# Output of a DFT surrogate for real and hypothetical materials (not first-principles results)

With ML-r2SCAN+rVV10, we obtain for Fr₂CdSe₂ [Ibam] (temperature: 300) a mean lattice thermal conductivity with one isotope of each element at 300 K by the Boltzmann equation in r2SCAN of 0.54 W/(m K).
Calculations on a Cd (0001) contact to 1L-MoSi₂N₄ with ML-r2SCAN+rVV10 with HSE06 band edges (remark: this method failed a lab check) yield an electron barrier of 0.08 eV.
Calculations on Sr₁₆Gd₁₆Po₃Se₂₁O₁₆ [P1̄] with ML-DFT-r2SCAN yield a static dielectric constant of 16.5.
Calculations on the point defect V_N⁰ in La₂AlWN₅ [P2₁/c] (N-rich) with ML-DFT-r2SCAN yield a formation energy of 3.19 eV.